At the ML-DFT (r2SCAN) level, the barium calcium tin oxide BaCaSn<sub>2</sub>O<sub>6</sub> [Pmc2<sub>1</sub>, orthorhombic] (remark: without LO-TO splitting) shows a top zone-centre optical mode of 733 cm⁻¹.